Estimated by a model fitted to DFT

estimated r2SCAN+rVV10 gives a cubic KMgH3 (110)/orthorhombic YScO3 (100) stack a work of separation per unit area of 2.06 J/m².

estimated r2SCAN+rVV10 predicts that a cubic CoCr2O4 (100)/tetragonal MgSiAs2 (101) stack has a work of separation per unit area of 2.25 J/m².

estimated r2SCAN+rVV10 predicts that a tetragonal Gd2BiO2 (001)/trigonal Nd2O2Se (01-11) stack (remark: this method failed a lab check: work of separation) has a work of separation per unit area of 1.63 J/m².

estimated r2SCAN+rVV10 gives a hexagonal Ti2GaN (0001)/cubic ZnSe (111)A stack (remark: this method failed a lab check: work of separation) a work of separation per unit area of 2.33 J/m².

estimated r2SCAN+rVV10 predicts that a cubic CuI (110)/tetragonal BaTiO3 (210) stack has a work of separation per unit area of 0.56 J/m².

estimated r2SCAN+rVV10 gives a cubic SmRh (111)/trigonal Sc2C (0001) stack a work of separation per unit area of 2.76 J/m².

estimated r2SCAN+rVV10 gives P3121 GaPO4(10-10) on R-3 CaPdF6(01-12) a work of separation per unit area of 0.59 J/m².

estimated r2SCAN+rVV10 gives a hexagonal Cr2AlC (0001)/hexagonal Sr (10-10) stack a work of separation per unit area of 2.19 J/m².

estimated r2SCAN+rVV10 predicts that a cubic Cr (110)/hexagonal C (0001) stack has a work of separation per unit area of 1.22 J/m².

estimated r2SCAN+rVV10 gives F-43m CdSe(111)A on Immm CsO(010) a work of separation per unit area of 0.63 J/m².

estimated r2SCAN+rVV10 gives a cubic La (100)/tetragonal Gd2BiO2 (103) stack a work of separation per unit area of 2.05 J/m².

estimated r2SCAN+rVV10 gives a hexagonal Ti3AlC2 (0001)/tetragonal NbRu (110) stack a work of separation per unit area of 4.95 J/m².